Estimates from a network trained on simulations for real and hypothetical materials (not calculations).

| compound | symmetry | case | functional | remark | result |
|---|---|---|---|---|---|
| Ru3Pt on amorphous Al2O3 with 4.5 O/nm² between them | - | - | ML-DFT (r2SCAN) | a learned potential made the glass; this method failed a lab check | effective metal work function 5.68 eV |
| lanthanum gallium garnet (La3Ga5O12) | Ia-3d | Li at an interstitial site | an ML model of the study of a defect (r2SCAN, against HSE06's band edges) | further charges may be stable | energy of formation of the defect with the Fermi energy at the gap centre, in the growth limit that favours it 0.31 eV |
| Nd13Bi11O24Se12 | Amm2 | (311) surface | ML-DFT (r2SCAN) | - | surface formation energy 0.79 J/m^2 |
| Sr3Ni6As2P4 | P-4m2 | - | ML-DFT (r2SCAN) | - | incompressibility 92 GPa |
| Ni5Ga3/O-terminated diamond (111) | - | - | ML-r2SCAN with HSE06 band edges | this method failed a lab check | n-type Schottky barrier 3.99 eV |
| nickel (Ni) | P63/mmc | Ba at infinite dilution | ML-DFT (r2SCAN) | - | enthalpy of solution from the pure element 4.79 eV |
| In0.6875Ga0.3125Sb/In0.5Al0.5As0.9375Sb0.0625 interface on a (001) InAs substrate | - | - | ML-HSE06+SOC | this method failed a lab check | hole barrier from In0.6875Ga0.3125Sb into In0.5Al0.5As0.9375Sb0.0625 0.90 eV |
| Nb-Fe-Eu-Ir compound NbFeEuIr | Pmmm | - | ML-hybrid DFT (HSE06) | - | predicted band gap 0.00 eV |
| AlAs0.3125Sb0.6875/In0.375Al0.625As0.5P0.5 interface on a (110) InAs substrate | - | - | ML-HSE06+SOC | this method failed a lab check | hole barrier from AlAs0.3125Sb0.6875 into In0.375Al0.625As0.5P0.5 0.33 eV |
| cubic perovskite-type KMgF3 (110)/Fe (110) interface | - | - | ML-r2SCAN+rVV10 with HSE06 band edges | - | n-type Schottky barrier 3.24 eV |
| NaWMoO6F | P-1 | - | ML-r2SCAN+rVV10 | - | rigidity modulus 29.8 GPa |
| hafnium titanium carbide (HfTi2C3) | P-3m1 | - | ML-DFT (r2SCAN) | - | plasma energy 3.80 eV |